Surrogate-model predictions.

crystal	symmetry	method	refractive index
Ba3Cl2InN2S7	I4/mcm	ML-r2SCAN and r2SCAN+rVV10	2.13
SnMo2O8	Pmn21	ML-r²SCAN	1.92
BaBiDy9F12S10	Cm	ML-HSE06	2.16
AlCdN2	Pna21	ML-HSE06	2.48